Approximate values from a learned model for known or invented materials

| formula | space group | system | functional | remark | result |
|---|---|---|---|---|---|
| SiS2 in bilayer form | - | - | ML-r2SCAN+rVV10 | this method failed a lab check | energy per unit area required to separate the layers 0.232 J m-2 |
| La4PdSi3 | Pmm2, orthorhombic | - | ML-DFT-r2SCAN | - | estimated band-gap energy 0.00 eV |
| Dy2ZnSb4As | P4/mmm, tetragonal | - | ML-DFT-HSE06 | 4f levels left out | estimated band-gap energy 0.00 eV |
| orthoenstatite-type MgGeO3 | - | F-on-O substitution (F_O), at the defect's most favorable μ limit | ML-r2SCAN with HSE06 band edges | further charges may be stable | formation energy with the Fermi level at midgap 0.25 eV |
| amorphous Ti40Ge5Si16Se39 | - | - | ML-r2SCAN+rVV10 | a learned potential made the glass | formation energy -0.78 eV per atom |
| amorphous 43.8GeO2·37.9SnO2·10.1In2O3·8.3Al2O3 | - | - | ML-DFT-r2SCAN | a learned potential made the glass | static dielectric constant 11.6 |
| Cs2Ba6CuTa3Nb6O30 | P2/m, monoclinic | - | ML-DFT-r2SCAN | - | estimated band-gap energy 0.66 eV |
| Ti3Pd5 on CdSe(10-10) | - | - | ML-DFT-r2SCAN | - | interface energy per unit area 0.26 J m-2 |
| amorphous 45.5TiO2·19.8Al2O3·34.7HfO2 | - | - | ML-r2SCAN with HSE06's shift | a learned potential made the glass; this method failed a lab check | estimated Tauc-plot optical bandgap 4.26 eV |
| Pt(SO4)2 | C2/c, monoclinic | - | ML-r2SCAN+rVV10 | - | estimated band-gap energy 2.10 eV |
| PbGa4O7 | Pmn2_1, orthorhombic | (110) surface | ML-DFT-r2SCAN | - | valence band maximum below the vacuum level 6.62 eV |
| Si13H10O3 | P-1, triclinic | - | ML-r2SCAN+rVV10 | - | estimated band-gap energy 2.19 eV |
| C15H11N3O6 | Pmm2 | carriers: holes | ML-HSE06 with spin-orbit coupling where it matters, averaged at 300 K, over all directions | - | HSE06 mean hole effective mass mh* 5.6 mₑ |
| Sr3In2O6 | R3c, rhombohedral | - | ML-DFT-r2SCAN | - | estimated band-gap energy 2.34 eV |
| Li3GdAs2 | P-3m1, trigonal | - | ML-r2SCANh | - | high-frequency relative permittivity 10.3 |
| BaTi2Be2SnF18 | Fm-3m, cubic | - | ML-DFT-r2SCAN | - | electron effective mass m* 31 mₑ |
| Ca0.5Pb0.5Zr0.5Hf0.5O3/Sr0.5Pb0.5Hf0.75Sn0.25O3, coherently strained to (001)-oriented K0.5Ag0.5NbO3 | - | - | an ML model of a dielectric-dependent hybrid + SOC | this method failed a lab check | valence-band offset (Ca0.5Pb0.5Zr0.5Hf0.5O3 minus Sr0.5Pb0.5Hf0.75Sn0.25O3) 0.40 eV |
| Al2MoO6 | P42/mnm | - | ML-DFT-r2SCAN | - | high-frequency relative permittivity 5.33 |
| Mo(110)/monolayer BiOCl junction | - | - | ML-r2SCAN+rVV10 with HSE06 band edges | this method failed a lab check | Schottky barrier height for electrons -0.43 eV |
| Ni on 3C-SiC(001) | - | - | ML-r2SCAN with HSE06 band edges | this method failed a lab check | Schottky barrier height for electrons 0.70 eV |
| P4/mmm MnPt(110) on C2/c Ta2O5(100) | - | - | ML-r2SCAN+rVV10 with HSE06 band edges | this method failed a lab check | Schottky barrier height for electrons 0.78 eV |
| amorphous Sr66Si34 oxide | - | - | ML-r2SCAN+rVV10 | a learned potential made the glass | formation energy -3.23 eV per atom |
| La5Mg2GaGePd3 | P4mm, tetragonal | - | ML-DFT-r2SCAN | - | ħω_p 2.56 eV |
| Nb3C2HS | P222_1, orthorhombic | - | ML-DFT-r2SCAN | - | formation energy from the elements -0.70 eV per atom |
| Bi(0001) bonded to orthorhombic perovskite-structured NaTaO3(120) | - | - | ML-r2SCAN+rVV10 with HSE06 band edges | - | Schottky barrier height for electrons 0.19 eV |
| CdTiSiO5 | C2/c | - | ML-DFT-r2SCAN | - | static dielectric constant ε0 58.4 |
| Cr4Co9Ni9Rh2 | C2/m, monoclinic | - | ML-r2SCAN, quasi-harmonic to first order | - | r2SCAN-calculated average linear thermal expansivity at T = 300 K 11.5 10⁻⁶/K |
| TiTa3S2 | P4/nmm, tetragonal | - | ML-r2SCAN, quasi-harmonic to first order | - | r2SCAN-calculated average linear thermal expansivity at T = 300 K 9.4 10⁻⁶/K |
| KSCN | Pnma, orthorhombic | - | ML-r2SCAN+rVV10 | - | hole eff. mass 2.64 mₑ |
| C15H10O3 | Cc | - | ML-r2SCAN+rVV10 | - | formation energy from the elements -0.14 eV per atom |
| PtCu6Au | Fm-3m | - | ML-DFT-r2SCAN | - | shear modulus μ 60 GPa |
| Y3Ir5B2 | P4/mbm, tetragonal | - | ML-DFT-PBEsol | - | estimated band-gap energy 0.00 eV |